Output of a DFT surrogate (not simulated directly).

Calculations on Hf$_8$Sn$_3$MnTe$_{12}$ (#8) with ML-r2SCAN+rVV10 yield a shear modulus of 31 GPa. Calculations on the H$_{\mathrm{i}}$ defect in W$_2$Sr$_3$O$_9$ (#15) with ML-DD-RSH-CAM (remark: further charges may be stable) yield a transition level above valence band (+1/0) of 4.5 eV. With ML-r2SCANh, we obtain for BaSnWO6 (Pbcn) an energy of formation of -2.5 eV/atom. With an ML model of the study of a defect (r2SCAN, against HSE06's band edges), we obtain for the O$_{\mathrm{i}}$ defect in Mo$_2$Zr$_9$Ba$_{12}$O$_{36}$ (#65) (remark: further charges may be stable) a defect's formation energy in mid-gap, under the growth that favours it of 2.0 eV. With ML-r2SCAN with HSE06 band edges, we obtain for the 4H-SiC(000$\bar{1}$)–Pt$_2$Si interface (remark: this method failed a lab check) an electron barrier of 1.2 eV. Calculations on ZnO(10$\bar{1}$0) grown on Sr$_2$Ge(100) with ML-r2SCAN+rVV10 with HSE06 band edges yield a valence offset (film less substrate) of -2.7 eV. Calculations on Ge–As–S glass (17 at.% Ge, 39 at.% As and 44 at.% S) with ML-r2SCAN+rVV10 (remark: a learned potential made the glass) yield a Young's modulus of 21 GPa. With ML-r²SCAN, we obtain for the (021) surface of MgTa2Zn10 (Cmcm) a surface energy of 1.4 J/m2.